These calculated values have been blurred a little, so none is exact

Formula; Case; Functional; Binding energy (attraction positive) for C_O(+2) + Ca_Hf(-2) → C_O–Ca_Hf(0) [eV]
monoclinic HfO2; C_O substitutional defect adjacent to substitutional Ca on the Hf site; approximate HSE06; 2.11